# Learned estimates of DFT results for materials that may not exist

compound & symmetry & theory & interband contribution to ε$_{2}$ at 1.5 eV \\
\hline
YPt2CuGa4 & R-3m & ML-r2SCAN & 19 \\
Cu$_{2}$Pt$_{2}$Ti & C2/m & ML-r2SCAN & 30 \\
Sc3CuC4 & Immm & ML-r2SCAN & 15 \\
LiIr$_{8}$B$_{2}$ & C2/m & ML-r2SCAN & 45 \\
AlCrNbHf & F$\bar{4}$3m & ML-r2SCAN & 31 \\
Hf2Pt4Zn3 & Fm-3m & ML-r2SCAN & 23 \\
ZrPdPtSi & P4/nmm & ML-r2SCAN & 22 \\
ZrPt$_{2}$Pd$_{8}$ & C2/m & ML-r2SCAN & 34 \\
Zn$_{9}$Pd$_{2}$K$_{3}$ & Immm & ML-r2SCAN & 16 \\
Ag$_{2}$NiAlSc$_{2}$Ca$_{2}$ & P2 & ML-r2SCAN & 16 \\
RuZnGe4 & I4/mcm & ML-r2SCAN & 28 \\
TaY$_{4}$Se$_{5}$ & I4 & ML-r2SCAN & 11 \\
CuPtLa$_{2}$N & P4/mmm & ML-r2SCAN & 10 \\
Sc$_{2}$Ir & P$\bar{3}$m1 & ML-r2SCAN+rVV10 & 19 \\
Ga$_{2}$WNb$_{2}$ & P4/mbm & ML-r2SCAN & 25 \\
ZrNaS$_{2}$ & R$\bar{3}$m & ML-r2SCAN & 0.42 \\
AlW$_{4}$Ta$_{5}$ & P4/mmm & ML-r2SCAN & 33 \\
Mg$_{5}$Y$_{15}$La$_{12}$Ba$_{8}$ & C2/c & ML-r2SCAN & 25 \\
GaAg$_{3}$Au$_{4}$La$_{2}$ & P$\bar{4}$m2 & ML-r2SCAN & 19 \\
DyMn2Co3 & P63mc & ML-r2SCAN & 29 \\
Al8GaAgRu6 & Pmmm & ML-r2SCAN & 17 \\
CoBi$_{3}$Hf$_{4}$ & Pmmm & ML-r2SCAN & 22 \\
Sr3Rh4Ge4 & Immm & ML-r2SCAN & 22 \\
Ga$_{2}$InNb$_{3}$O$_{6}$ & Fm$\bar{3}$m & ML-r2SCAN & 11 \\
Li8SrAl4 & I4/mmm & ML-r2SCAN & 16 \\
CuRuZrSc & F$\bar{4}$3m & ML-r2SCAN & 19 \\
PdGa$_{5}$Ca$_{6}$ & P$\bar{3}$m1 & ML-r2SCAN & 15 \\
B3Au2Zn2 & Cmmm & ML-r2SCAN & 19 \\
Rh$_{5}$Cu$_{2}$Y & Immm & ML-r2SCAN & 39 \\
Mn$_{2}$TiGeC$_{2}$ & P6$_{3}$/mmc & ML-r2SCAN & 29 \\
AgLaBa$_{2}$ & I4$_{1}$/amd & ML-r2SCAN & 18 \\
Sc4SiSe2 & Cmcm & ML-r2SCAN & 12 \\